Machine-learning estimates for known or invented materials:

1. Al, isolated Si impurity: ML-r2SCAN solution energy referenced to the solute's elemental chemical potential 0.66 eV
2. Ge (space group P63/mmc), dilute F solute on Ge's site: ML-r2SCAN+rVV10 solution energy referenced to the solute's elemental chemical potential 0.66 eV
3. bcc Cr, isolated Se impurity: ML-r2SCAN solution energy referenced to the solute's elemental chemical potential 1.61 eV
4. Sn (space group Fd-3m, No. 227), isolated Zn impurity: ML-r2SCAN solution energy referenced to the solute's elemental chemical potential 0.50 eV